Within ML-r2SCAN, Ti2Be3Zn [P63/mmc] is found to have a ħω_p of 3.47 eV.
the W(110)/α-In₂Se₃ monolayer (tetrahedral In down) contact was studied in ML-r2SCAN+rVV10, where its unrelaxed work of adhesion equals 5.14 J m⁻².
Within ML-r2SCAN+rVV10 with HSE06 band edges, K₂O(111) covered by NaF(100) is found to have a valence band offset ΔE_v (positive if lower in K₂O) of -5.15 eV.
AsCa₂PZn [Cmc2₁] was studied in ML-HSE06, where its electronic dielectric constant equals 8.5.
AlGaN₂(100) [wurtzite (11-20)] covered by NaF(100) was studied in ML-r2SCAN+rVV10 with HSE06 band edges, where its valence band offset ΔE_v (positive if lower in AlGaN₂) equals -5.00 eV.
Within ML-HSE06, C₁₄H₁₀O₄S₂ [Pmmm] is found to have an estimated band-gap energy of 2.93 eV.
Within ML-r2SCAN+rVV10, amorphous Ga-Pb-P-Al-O (cation ratio Ga:Pb:P:Al = 48:28:16:8) (remark: a learned potential made the glass) is found to have an E_form of -2.10 eV per atom.
Ni8Zn2Si [Immm] was studied in ML-HSE06, where its estimated band-gap energy equals 0.00 eV.
a Eu contact to Ge(100) was studied in ML-r2SCAN with HSE06 band edges (remark: this method failed a lab check), where its n-type barrier height equals 0.30 eV.
Al₂Ga₂IrPd₄TlY₂ [P4/nmm] was studied in ML-r2SCAN, where its estimated band-gap energy equals 0.00 eV.
amorphous As24S54Se22 was studied in ML-r2SCAN+D3 (remark: a learned potential made the glass), where its E_form equals 0.02 eV per atom.
Within ML-r2SCAN, a-SiO₂ with a Zr₃Nb metal gate (remark: a learned potential made the glass; this method failed a lab check) is found to have a metal gate effective work function of 3.68 eV.
Within ML-r2SCAN, the Pd₃PtSi₂(101̄1) surface [P6₃/mmc] is found to have a WF of 4.77 eV.
Mg₂Sn₂Sr [Pm3̄m] was studied in ML-r2SCAN, where its ħω_p equals 3.15 eV.
Within ML-r2SCAN, FeGaIn₂O₆ [Pmma] is found to have an estimated band-gap energy of 1.47 eV.
Within ML-r2SCAN, the (111) facet of blue gold (AuIn₂) is found to have a WF of 4.10 eV.
As₄Cl₂NbO₈Tl [P6/mmm] was studied in ML-r2SCAN and r2SCAN+rVV10, where its ε(0) equals 14.9.
Within an ML model of the study of adsorption in HSE06 (starting from r2SCAN's structures), the BiIn₂Te(101̄0) surface [P6₃/mmc] is found to have an E_ad of H using HSE06 of 0.23 eV.
Within ML-r2SCAN, Ca8Al2P [C2/m] is found to have a heat of formation of -0.35 eV per atom.
AlGd₃S₇V [P6₃] was studied in ML-HSE06, where its estimated band-gap energy equals 2.43 eV.
A neutral O vacancy in Rb2Na2La3Ti2N7O16 [P-1] (O-rich) was studied in ML-r2SCAN, where its defect formation energy equals 3.26 eV.
Within ML-r2SCAN+rVV10, amorphous indium-silicon-sulfur (22 at.% In, 20 at.% Si and 58 at.% S) (remark: a learned potential made the glass) is found to have an E_form of -0.62 eV per atom.
a V₃Pt contact to Si(100), with S segregated at the interface was studied in ML-r2SCAN, where its interface energy E_int equals 0.61 J m⁻².
Within ML-r2SCAN, amorphous Al-Ta-O (cation ratio Al:Ta = 67:33) (remark: a learned potential made the glass) is found to have an E_form of -3.05 eV per atom.